Output of a DFT surrogate for materials that may not exist (not calculations)

Calculations on orthorhombic CaMg15InSn (C222_1) with ML-r2SCAN yield a predicted band gap of 0.00 eV.

Calculations on hexagonal Nd3CuSnS7 (P6_3) with ML-r2SCAN yield a mean electron effective mass of 0.98 m_e.

With ML-r2SCAN, we obtain for Ni5Pt2Cu (I4/mmm) a plasma frequency of 5.64 eV.

Calculations on Au as a dilute alloying solute in Mo with ML-r2SCAN yield a heat of solution from its element of 1.25 eV.

Calculations on the interface of LaScO3 with PbTiO3 (substrate: PrScO3(001)) with an ML model of a dielectric-dependent hybrid with spin–orbit coupling (remark: this method failed a lab check) yield an electron barrier from the first layer into the second of -2.76 eV.

Calculations on the VS2/1L SnSe contact with ML-r²SCAN+rVV10 yield a unrelaxed work of separation of 0.42 J/m².

With ML-r²SCAN+rVV10, we obtain for monoclinic Sn4AsNTe2 (P2/m) a predicted band gap of 0.00 eV.

Calculations on rhombohedral MgB9N(0001) covered by orthorhombic BiNbO4(010) with ML-r²SCAN+rVV10 with HSE06 band edges yield a valence offset (film less substrate) of -2.37 eV.

With ML-r2SCAN, we obtain for the RuO2/c-BN(110) contact an interface energy of -0.63 J/m².

Calculations on Ag as a dilute alloying solute in Pt with ML-r2SCAN yield a heat of solution from its element of 0.06 eV.

Calculations on LaIrSi (Cmce) with ML-PBEsol yield a bulk modulus of 124 GPa.

With ML-r²SCAN+rVV10, we obtain for trigonal CaP2O6N2H6 (P-3) a hole mass of 7.5 m_e.

Calculations on amorphous Sr75Si25 oxide with ML-r²SCAN with HSE06's shift (remark: a learned potential made the glass; this method failed a lab check) yield a predicted Tauc gap of 4.71 eV.

With ML-r2SCAN, we obtain for Ni3Sc on amorphous ZrO2 (remark: a learned potential made the glass) a unrelaxed work of separation of 3.28 J/m².

With ML-r²SCAN+rVV10, we obtain for hexagonal CaPdAs (P6_3/mmc) a plasma frequency of 5.01 eV.

Calculations on tetragonal BaGa2Te4 (I-4) with ML-r2SCAN yield a mean lattice thermal conductivity with one isotope of each element at 300 K by the Boltzmann equation in r2SCAN of 0.91 W/(m K).

Calculations on rhombohedral Ag3VTe3S (R3m) with ML-r2SCAN yield a static dielectric constant of 8.5.

Calculations on the interface of GaN with Mg0.125Zn0.875O (substrate: Mg0.375Zn0.625O(0001)) with ML-HSE06 with spin–orbit coupling (remark: this method failed a lab check) yield a hole barrier from the first layer into the second of 0.07 eV.

Calculations on the orthorhombic CaCoInGa (010) surface (Cmc2_1) with ML-r2SCAN yield an adsorption energy of O by r2SCAN of -1.50 eV.

With ML-HSE06, we obtain for In3Te4I (C2) a predicted band gap of 1.68 eV.

With an ML model of a dielectric-dependent hybrid with spin–orbit coupling, we obtain for the interface of β-Al0.75Ga1.25O3 with β-Al0.5In0.5GaO3 (substrate: β-Al0.25Ga1.75O3(010)) (remark: this method failed a lab check) an electron barrier from the first layer into the second of -0.93 eV.

With ML-r2SCAN, we obtain for a-SiO2/(Ba,Ra)Ox/a-HfO2 (Ba:Ra = 50:50 in the interlayer) (remark: a learned potential made the glass; this method failed a lab check; the HfO2 is largely crystalline) a threshold shift of -1.271 V.

Calculations on Sr3Ag3Zn2 (Cmcm) with ML-r2SCAN yield a plasma frequency of 3.15 eV.

Calculations on Fm-3m Au(100) on P4/mmm MnGa(101), fit 2 with ML-r²SCAN+rVV10 (remark: this method failed a lab check) yield a work of separation of 2.70 J/m².

Calculations on cubic HoHg(110) on top of hexagonal WS2(0001) with ML-r²SCAN+rVV10 with HSE06 band edges (remark: this method failed a lab check; 4f levels left out) yield an electron barrier of 0.44 eV.

With ML-G0W0 with spin-orbit coupling, we obtain for K2TaIrRuSe9 (C2/m) a predicted band gap of 1.44 eV.

Calculations on largely disordered Tc3Y on amorphous Al2O3 with ML-r2SCAN (remark: a learned potential made the glass) yield a unrelaxed work of separation of 3.75 J/m².

Calculations on the monoclinic Ni5Se (10-1) surface (C2/m) with ML-r2SCAN yield a surface energy of 1.12 J/m2.

With ML-r2SCAN, we obtain for a neutral Ge vacancy in BaYCu2Ge2 (P-3m1) (Ge-rich) a formation energy of 2.41 eV.

With ML-r2SCAN, we obtain for the tetragonal ThSbTe (101) surface (P4/nmm) a surface energy of 0.61 J/m2.

Calculations on tetragonal Y2TlPt3Si4 (P-4m2) with ML-r2SCAN yield a formation energy of -0.91 eV/atom.

With ML-r2SCAN, we obtain for orthorhombic PdO2 (Pbca) a predicted band gap of 0.32 eV.